Estimated by a model fitted to DFT

Within ML-estimated r2SCAN+rVV10, HfN(100) on MoP2(010) is found to have a work of separation of 2.02 J/m². Within ML-estimated r2SCAN+rVV10, MoSi-terminated Mo3Si(001) covered by Hf(0001) (remark: this method has passed no lab check, and failed one on pairs that react) is found to have a work of separation of 4.2 J/m². Within ML-estimated r2SCAN+rVV10, HfB2(10-11) on TiTe2(0001) is found to have a work of separation of 0.88 J/m². Within ML-estimated r2SCAN+rVV10, Ti6O(10-10) on SiO2(001) [P4_12_12] (remark: this method failed a lab check: work of separation) is found to have a work of separation of 3.64 J/m². ZrAl3(101) on Cu2O(110) was studied in ML-estimated r2SCAN+rVV10 (remark: this method failed a lab check: work of separation), where its work of separation equals 2.92 J/m². Within ML-estimated r2SCAN+rVV10, Pd7Se2(10-1) on Sr2ZnN2(001) (remark: this method failed a lab check: work of separation) is found to have a work of separation of 1.39 J/m². KZnF3(110) on CuInSe2(110) was studied in ML-estimated r2SCAN+rVV10, where its work of separation equals 0.68 J/m². YbHg(100) on Hf2Te(001) was studied in ML-estimated r2SCAN+rVV10, where its work of separation equals 1.47 J/m². NiB(010) on NbC(100) was studied in ML-estimated r2SCAN+rVV10, where its work of separation equals 2.16 J/m². WB2(0001) on BaCO3(100) was studied in ML-estimated r2SCAN+rVV10 (remark: this method failed a lab check: work of separation), where its work of separation equals 1.14 J/m². Within ML-estimated r2SCAN+rVV10, I4/m Ti4O5(001) on R-3m AgInO2(01-12) (remark: this method failed a lab check: work of separation) is found to have a work of separation of 1.89 J/m². Within ML-estimated r2SCAN+rVV10, Hf3Al3C5(0001) on PtCoO2(11-20) is found to have a work of separation of 3.59 J/m². Li2SiO3(100) covered by TiAl(101) was studied in ML-estimated r2SCAN+rVV10 (remark: this method failed a lab check: a work of adhesion's change between two substrates), where its work of separation equals 0.64 J/m². Within ML-estimated r2SCAN+rVV10, Lu(0001) on SrMg2Sb2(0001) (remark: this method failed a lab check: work of separation) is found to have a work of separation of 1.51 J/m². Ta5Si3(110) on BaZnOS(110) was studied in ML-estimated r2SCAN+rVV10 (remark: this method failed a lab check: work of separation), where its work of separation equals 2.54 J/m². Within ML-estimated r2SCAN+rVV10, Cr(110) on TmIn3(110) is found to have a work of separation of 2.6 J/m². LaMg(111) on FeNi3(111) was studied in ML-estimated r2SCAN+rVV10, where its work of separation equals 2.88 J/m². Within ML-estimated r2SCAN+rVV10, Dy(0001) on Cu6Sn5(100) is found to have a work of separation of 2.61 J/m². Within ML-estimated r2SCAN+rVV10, MgF2(110) on SnS2(0001) is found to have a work of separation of 0.24 J/m². YGa2(10-11) on Ag3Sn(100) was studied in ML-estimated r2SCAN+rVV10, where its work of separation equals 1.8 J/m². Ra(110) on cubic HfO2(110) was studied in ML-estimated r2SCAN+rVV10 (remark: this method failed a lab check: work of separation), where its work of separation equals 1.01 J/m². Zr2Ni(110) on YRh2(111) was studied in ML-estimated r2SCAN+rVV10, where its work of separation equals 4.62 J/m². Within ML-estimated r2SCAN+rVV10, MgRh2O4(100) on ZnTe(100) is found to have a work of separation of 2.35 J/m². Within ML-estimated r2SCAN+rVV10, ScSb(100) on MgAl2C2(0001) (remark: this method failed a lab check: work of separation) is found to have a work of separation of 1.02 J/m².